Predictions of a model fitted to DFT for real and hypothetical materials (not simulated directly)

We ran ML-r2SCAN meta-GGA on a HfSi2/β-Ga2O3 (010) Schottky contact and found that its specific interfacial energy is -0.5 J/m^2.

We ran ML-r2SCAN+rVV10 with HSE06 band edges on the 1L MoSe2/CoSi2 (110) interface (remark: this method failed a lab check) and found that its electron injection barrier is 0.7 eV.

When a-Ta15Ge30Te55 (at.%) is calculated with ML-HSE06 hybrid DFT (remark: a learned potential made the glass), the estimated band gap excluding tail states is 1.4 eV.

When In0.75Ga0.25As0.5625P0.4375/In0.25Al0.75P on GaP(001) is calculated with ML-HSE06 + spin-orbit coupling (remark: this method failed a lab check), the valence band offset E_v(first layer) − E_v(second layer) is 1.0 eV.

When Ni (111) on Ca-terminated orthorhombic perovskite-structured CaZrO3 (010) is calculated with ML-r2SCAN+rVV10 (remark: this method failed a lab check), the work of separation (WoS) is 1.4 J/m^2.

When tetragonal Al3Fe2Mg2PdTi2 in P4/mbm, No. 127 is calculated with ML-r2SCAN meta-GGA, the plasma energy is 2.3 eV.

When SrSm2Ge9W3O22 in R-3 is calculated with ML-r2SCAN meta-GGA (remark: without LO-TO splitting), the highest-frequency Γ mode without LO–TO splitting is 856 cm⁻¹.

We ran ML-r2SCAN+rVV10 with HSE06 band edges on a film of I41/amd NbBO4 (110) on Fddd Ag2SO4 (111) and found that its valence band offset E_v(film) − E_v(substrate) is -1.6 eV.

We ran ML-r2SCAN+rVV10 with HSE06 band edges on Ba (110) on Al-terminated γ-LiAlO2-structured LiAlO2 (101) and found that its electron injection barrier is 1.8 eV.

We ran ML-r2SCAN meta-GGA on AgB2Se3F in P21/m and found that its electron effective mass m* is 0.4 m_0.

We ran ML-r2SCAN meta-GGA on RhIn on H-terminated diamond(110) and found that its specific interfacial energy is 0.1 J/m^2.

We ran ML-r2SCAN meta-GGA on the (112) surface plane of monoclinic BYNO in P21/c, No. 14 and found that its ionisation energy is 5.6 eV.